{"compound": "orthorhombic O₄Ra₃Sr", "space_group": "No. 65", "method": "ML-r2SCAN", "m_e* [mₑ]": 0.48}